Estimated by a model fitted to DFT

| Formula | Method | Work of separation (WoS) [J m-2] |
|---|---|---|
| Sr<sub>3</sub>BiN(110) [Pm-3m] with a Ba<sub>2</sub>TiO<sub>4</sub>(10-1) [P2<sub>1</sub>/c] overlayer | ML-predicted r2SCAN+rVV10 | 0.94 |